glassy 66.7SiO₂-31.3Al₂O₃-2Ta₂O₅ (mol%) | ML-DFT (r2SCAN) (remark: a learned potential made the glass) | formation energy per atom -3.0 eV per atom
glassy 70MgO-30SiO₂ (mol%) | ML-DFT (r2SCAN) (remark: a learned potential made the glass) | formation energy per atom -2.9 eV per atom
amorphous Ge42Sb3Si7S33Te15 | ML-r2SCAN+D3 (remark: a learned potential made the glass) | formation energy per atom -0.1 eV per atom
glassy Sb₁₆As₅₁Te₃₃ | ML-r2SCAN+D3 (remark: a learned potential made the glass) | formation energy per atom 0.1 eV per atom
amorphous As61Ga15Se24 | ML-r2SCAN+D3 (remark: a learned potential made the glass) | formation energy per atom -0.1 eV per atom
amorphous Si31Te69 | ML-r2SCAN+D3 (remark: a learned potential made the glass) | formation energy per atom 0.0 eV per atom
glassy Ge₄₃Sb₁₇Se₄₀ | ML-r2SCAN+D3 (remark: a learned potential made the glass) | formation energy per atom -0.1 eV per atom
glassy 86.4SiO₂-10.2Ta₂O₅-3.4Sc₂O₃ (mol%) | ML-DFT (r2SCAN) (remark: a learned potential made the glass) | formation energy per atom -3.0 eV per atom